These calculated values have been blurred a little, so none is exact

According to approximate HSE06, Zr on Hf's site next to Zr on Hf's site in HfO2 (Pca21) has a complex binding energy for Fermi level in the middle of the gap (positive = bound) of -0.13 eV.
At the approximate HSE06 level, a complex of As on the N site and C on the N site in GaN shows a complex binding energy for (As$_{N}$–C$_{N}$)$^{-}$ formed from As$_{N}^{0}$ + C$_{N}^{-}$ (positive = bound) of 0.12 eV.
At the approximate HSE06 level, a complex of W on the Hf site and a native O interstitial in ordered Hf$_{0.5}$Zr$_{0.5}$O$_{2}$ (Pc, no. 7) (an ordered alloy) shows an ε(2-/-) − E$_{v}$ of 4.09 eV.
According to approximate HSE06, Al on Si's site next to interstitial Ni in diamond cubic Si (Fd-3m) has a complex binding energy for Fermi level in the middle of the gap (positive = bound) of 0.13 eV.
At the approximate HSE06 level, a complex of Ge on the Al site and a vacancy on the O sublattice in α-Al$_{2}$O$_{3}$ (remark: Ge_Al–v_O(-3) can rearrange into a lower defect; Ge_Al–v_O can rearrange into a lower defect; some electrons of Ge_Al(-3) may be the host's own) shows a complex binding energy for (Ge$_{Al}$–V$_{O}$)$^{3-}$ formed from Ge$_{Al}^{3-}$ + V$_{O}^{0}$ (positive = bound) of 2.64 eV.
At the approximate HSE06 level, a complex of Hf on the Zr site and a vacancy on the Zr sublattice in baddeleyite (ZrO$_{2}$) (remark: Hf_Zr–v_Zr can rearrange into a lower defect; v_Zr can rearrange into a lower defect) shows a complex binding energy for Fermi level at the conduction band minimum (positive = bound) of 0.16 eV.
At the approximate HSE06 level, a complex of a C antisite on the Si site and a C antisite on the Si site in 3C-SiC shows a complex binding energy for (C$_{Si}$–C$_{Si}$)$^{+}$ formed from C$_{Si}^{0}$ + C$_{Si}^{0}$ + h⁺ (positive = bound) of 0.41 eV.